Surrogate-model predictions

- 4H-SiC, P-on-C substitution directly beside a vacancy on the Si sublattice: ML-HSE06 (remark: shallow levels aren't counted) position of the -1/-2 level above the VBM 2.39 eV
- rutile SnO2 in P42/mnm, Li_Sn-V_O complex: surrogate HSE06 (remark: shallow levels aren't counted) +2/+1 ionization level above the VBM 0.27 eV